Estimated by a model fitted to DFT

With surrogate r2SCAN+rVV10, we obtain for the tetragonal Ba2OTe(001)/rhombohedral BaTiF6(10-10) interface a work of separation of 0.3 J/m².

Calculations on the orthorhombic V2C(010)/trigonal Ni2In3(0001) interface with surrogate r2SCAN+rVV10 yield a work of separation of 2.6 J/m².

With surrogate r2SCAN+rVV10, we obtain for the tetragonal V3B2(201)/cubic Fe(100) interface a work of separation of 4.8 J/m².

With surrogate r2SCAN+rVV10, we obtain for the monoclinic HfTe3(001)/hexagonal Tm(10-10) interface a work of separation of 2.2 J/m².

Calculations on the interface between Sr(001) and HfC(001) with surrogate r2SCAN+rVV10 (remark: this method has passed no lab check, and failed one on pairs that react) yield a work of separation of 1.2 J/m².

Calculations on I41md TaP(101) on R-3m RbErO2(0001) with surrogate r2SCAN+rVV10 (remark: this method failed a lab check: work of separation) yield a work of separation of 0.6 J/m².

With surrogate r2SCAN+rVV10, we obtain for the tetragonal ZrH2(101)/cubic ErSb(100) interface a work of separation of 1.5 J/m².

With surrogate r2SCAN+rVV10, we obtain for Pnma Pt2Ge3(201) on Fm-3m Co(100) a work of separation of 3.5 J/m².

Calculations on the cubic LiI(100)/cubic NiO(100) interface with surrogate r2SCAN+rVV10 yield a work of separation of 0.5 J/m².

With surrogate r2SCAN+rVV10, we obtain for P63/mmc Tb(10-11) on Im-3m Mo(110) a work of separation of 3.3 J/m².

With surrogate r2SCAN+rVV10, we obtain for F-43m AlP(110) on C2/c ZnSiO3(110) a work of separation of 0.9 J/m².

With surrogate r2SCAN+rVV10, we obtain for the orthorhombic HfSi(001)/hexagonal ZnO(11-20) interface (remark: this method failed a lab check: work of separation) a work of separation of 1.8 J/m².

Calculations on the rhombohedral ZnPdF6(01-12)/orthorhombic Si2N2O(100) interface with surrogate r2SCAN+rVV10 yield a work of separation of 2.7 J/m².

With surrogate r2SCAN+rVV10, we obtain for the cubic Sr3SnO(100)/monoclinic La2SiO5(100) interface (remark: this method failed a lab check: work of separation) a work of separation of 1.4 J/m².

With surrogate r2SCAN+rVV10, we obtain for the interface between NiAl(110) and C49-structured TiSi2(111) (remark: this method has passed no lab check, and failed one on pairs that react) a work of separation of 2.5 J/m².

With surrogate r2SCAN+rVV10, we obtain for the monoclinic Pt3Si(11-1)/rhombohedral MgPSe3(0001) interface (remark: this method failed a lab check: work of separation) a work of separation of 0.7 J/m².

Calculations on the interface between Al3Sc(111) and MgF2(101) with surrogate r2SCAN+rVV10 (remark: this method failed a lab check: a work of adhesion's change between two substrates) yield a work of separation of 0.8 J/m².

Calculations on the hexagonal Ti(0001)/tetragonal PbBrF(001) interface with surrogate r2SCAN+rVV10 (remark: this method failed a lab check: work of separation) yield a work of separation of 1.4 J/m².

With surrogate r2SCAN+rVV10, we obtain for the interface between Ce(001) and AlPO4(10−12) (remark: this method failed a lab check: a work of adhesion's change between two substrates) a work of separation of 1.6 J/m².

With surrogate r2SCAN+rVV10, we obtain for the tetragonal Hf3Ge2(111)/orthorhombic Cu3Ge(001) interface a work of separation of 3.2 J/m².

With surrogate r2SCAN+rVV10, we obtain for the tetragonal RuO2(100)/cubic ZrRh3(110) interface a work of separation of 3.4 J/m².

With surrogate r2SCAN+rVV10, we obtain for the tetragonal SrHCl(001)/rhombohedral Ba3Nb2O8(01-12) interface a work of separation of 0.5 J/m².

Calculations on Ta(110) on GaN(11−20) (wurtzite structure) with surrogate r2SCAN+rVV10 (remark: this method failed its lab check) yield a work of separation of 3.2 J/m².

Calculations on the rhombohedral As(0001)/trigonal ZrS2(0001) interface with surrogate r2SCAN+rVV10 (remark: this method failed a lab check: work of separation) yield a work of separation of 0.4 J/m².